Learned estimates of DFT results for materials that may not exist

We ran ML-r2SCAN+rVV10 on S6H5As2Cl (space group P4/nmm) and found that its bulk modulus −V(∂P/∂V) is 14 GPa.
We ran ML-r2SCAN meta-GGA on InSr3Y4 (space group R-3m) and found that its bulk modulus −V(∂P/∂V) is 27 GPa.
We ran ML-r2SCAN meta-GGA on CoF6Ir (space group P-31c) and found that its bulk modulus −V(∂P/∂V) is 51 GPa.
When CaMgSeTe (space group P4mm) is calculated with ML-r2SCAN+rVV10, the bulk modulus −V(∂P/∂V) is 46 GPa.
We ran ML-r2SCAN meta-GGA on BiAs3O9 (space group P21/c) and found that its bulk modulus −V(∂P/∂V) is 55 GPa.
When SbSe2Zr2 (space group R-3m) is calculated with ML-r2SCAN+rVV10, the bulk modulus −V(∂P/∂V) is 37 GPa.
We ran ML-r2SCAN meta-GGA on AlMnSnTe3 (space group Cmcm) and found that its bulk modulus −V(∂P/∂V) is 27 GPa.
When La2Mg14Zn14Te7Se24 (space group C2) is calculated with ML-r2SCAN+rVV10, the bulk modulus −V(∂P/∂V) is 51 GPa.
When AgCuGa4MgY6 (space group P-3m1) is calculated with ML-r2SCAN meta-GGA, the bulk modulus −V(∂P/∂V) is 69 GPa.
We ran ML-r2SCAN meta-GGA on Ag2Au8Ca7Cu8La7 (space group F-43m) and found that its bulk modulus −V(∂P/∂V) is 58 GPa.
We ran ML-r2SCAN meta-GGA on Ag2CrF (space group P-6m2) and found that its bulk modulus −V(∂P/∂V) is 93 GPa.
When Ag2PbZrS4 (space group C2/c) is calculated with ML-r2SCAN+rVV10, the bulk modulus −V(∂P/∂V) is 61 GPa.